Task: estimate the ML-r2SCAN+rVV10 result for double-layer TaNiTe$_2$ (remark: this method failed a lab check).
Answer: work of adhesion 0.37 J m-2

Q: What does ML-r2SCAN+U give for Na$_2$NiV$_2$O$_4$F$_6$·2H$_2$O (space group P2$_1$/c)?
A: The m$_e$* is 13 mₑ.

Task: estimate the ML-r2SCAN result for the LaGa$_2$/Si(001) metal-semiconductor junction, with segregated Pt.
Answer: energy per unit interface area 0.2 J m-2

Task: estimate the ML-r2SCAN with HSE06's shift result for amorphous Ta65Hf19Al16 oxide (remark: a learned potential made the glass; this method failed a lab check).
Answer: predicted Tauc optical gap 4.8 eV

Task: estimate the ML-DD-RSH-CAM result for a palladium-for-lead substitution (PdPb) in PbCa$_2$ (space group Pnma) (remark: further charges may be stable).
Answer: charge-state transition level (0/-) referenced to the VBM 0.1 eV

Q: What does ML-r2SCAN give for AuRu$_2$Sc$_8$ (space group Imm2)?
A: The G is 31 GPa.

Q: What does ML-r2SCAN+rVV10 give for the (201) surface plane of Mn$_3$BaS$_4$ (space group Pa$\bar{3}$)?
A: The E$_{vac}$ − E$_{VBM}$ is 4.7 eV.

Task: estimate the ML-r2SCAN+rVV10 result for amorphous Zn54In35Sb11 oxide (remark: a learned potential made the glass).
Answer: density (d) 6.2 g/cm³

Task: estimate the ML-HSE06 result for K$_2$I$_4$O$_{11}$ (space group P2$_1$/c).
Answer: predicted band-gap energy 4.4 eV

Q: What does ML-r2SCAN give for the (101) surface plane of Ta$_3$Ti$_5$Zn$_3$LiO$_{21}$ (space group Cmc2$_1$)?
A: The surface energy is 1.0 J m-2.

Q: What does ML-r2SCAN give for TiEu$_3$ON$_3$H$_2$ (space group Cmc2$_1$)?
A: The G is 51 GPa.

Q: What does ML-HSE06 give for the (001) surface of GaVP2O7 (space group P-1) (from the bulk band edges)?
A: The E$_{vac}$ − E$_{VBM}$ is 6.0 eV.